Estimates from a network trained on simulations for possibly hypothetical materials.

[ML-r2SCAN with HSE06 band edges] alpha-Zn₂SiO₄, vacancy on the Zn sublattice (remark: further charges may be stable): transition level below conduction band (0/-1) = 3.54 eV
[ML-r2SCAN+rVV10 shifted to the HSE06 gap] CsSeH (P21/m): Abbe number = 20.6